Estimated by a model fitted to DFT

compound & theory & remark & result \\
\hline
Fm-3m PbS(110) on P21/m HfS3(001) & ML-predicted r2SCAN+rVV10 & - & work of separation per unit area 0.3 J/m2 \\
C2/m NbAs2(20-1) on Fm-3m Pt(100) & ML-predicted r2SCAN+rVV10 & - & work of separation per unit area 3.6 J/m2 \\
TaB$_2$(0001)/V(100) stack & ML-predicted r2SCAN+rVV10 & - & work of separation per unit area 6.2 J/m2 \\
PtO$_2$(100)/PbBr$_2$(001) stack & ML-predicted r2SCAN+rVV10 & - & work of separation per unit area 0.8 J/m2 \\
BaNb$_4$O$_6$(100)/TaN(10-10) (P-6m2) stack & ML-predicted r2SCAN+rVV10 & - & work of separation per unit area 3.6 J/m2 \\
Cmcm TiSi2(021) on Fm-3m ScB12(110) & ML-predicted r2SCAN+rVV10 & - & work of separation per unit area 2.9 J/m2 \\
ScNi$_2$(100)/YNi$_2$(100) stack & ML-predicted r2SCAN+rVV10 & - & work of separation per unit area 4.3 J/m2 \\
YPt$_2$(110)/Na$_2$O(110) stack & ML-predicted r2SCAN+rVV10 & this method failed a lab check: work of separation & work of separation per unit area 2 J/m2 \\
PdSi(101)/TaRu(110) stack & ML-predicted r2SCAN+rVV10 & - & work of separation per unit area 3.9 J/m2 \\
TbAs(100)/Ni$_3$Sn$_4$(001) stack & ML-predicted r2SCAN+rVV10 & - & work of separation per unit area 1.3 J/m2 \\
La(111)/PtSi(011) & ML-predicted r2SCAN+rVV10 & this method has passed no lab check, and failed one on pairs that react & interface separation energy 3.2 J/m2 \\
Im-3m Mo(110) on I4/mcm Co2B(211) & ML-predicted r2SCAN+rVV10 & - & work of separation per unit area 5.1 J/m2 \\
Fm-3m CdO(100) on Fm-3m LaN(100) & ML-predicted r2SCAN+rVV10 & - & work of separation per unit area 1.3 J/m2 \\
Pt(110)/Ag$_3$PS$_4$(010) stack & ML-predicted r2SCAN+rVV10 & this method failed a lab check: work of separation & work of separation per unit area 1.8 J/m2 \\
SrMg(111)/TiGe$_2$(010) stack & ML-predicted r2SCAN+rVV10 & - & work of separation per unit area 1.7 J/m2 \\
MoN(11-20)/TiTe$_2$(0001) stack & ML-predicted r2SCAN+rVV10 & - & work of separation per unit area 1.3 J/m2 \\